Machine-learning estimates, not calculations

ML-r2SCAN+rVV10 predicts that Al(001) on top of MgGa2O4(001) (spinel type) (remark: this method failed a lab check: a work of adhesion's change between two substrates) has an interface separation energy of 0.7 J m⁻².